Rough figures, taken from calculations and perturbed at random.

The entry for S on O's site next to interstitial O in monoclinic HfO2 (P21/c) (remark: S_O–O_i(+6) has rearranged away from the named sites; S_O–O_i(+6) may not be converged; the host may rearrange around S_O(+6); S_O(+6) may not be converged) records the approximate HSE pair binding energy ((S_O-O_i)•••••• formed from S_O•••••• + O_i×, positive means attraction) as 3.38 eV.
Entry for O on P's site next to a vacancy of Ga in zinc-blende GaP (F-43m) (remark: v_Ga can rearrange into a lower defect): approximate HSE pair binding energy (neutral defects, positive means attraction) = 2.75 eV.
We consider oxygen occupying the nitrogen site at the boundary between the Al0.25Ga0.75N layer and the underlying GaN(0001) (2.85×10¹⁴ per cm²), for which the approximate HSE impurity segregation energy (interface minus bulk GaN) is 0.11 eV.
Evaluating the relative energy of the most stable configuration found at 4.47 Å separation (q = +2, closest pair set to zero) for Al on Zn's site next to Cl on S's site in zinc-blende ZnS (F-43m) (remark: Al_Zn–Cl_S(+2) is lower with its parts further apart) with approximate r²SCAN gives -0.30 eV.
